Task: estimate the ML-r2SCAN+rVV10 result for Cr9V4S3O48 (space group P-1, triclinic).
Answer: formation energy -1.70 eV per atom

Task: estimate the ML-r²SCAN result for WMg2Li3O6 (space group C2/m, monoclinic).
Answer: formation energy -2.50 eV per atom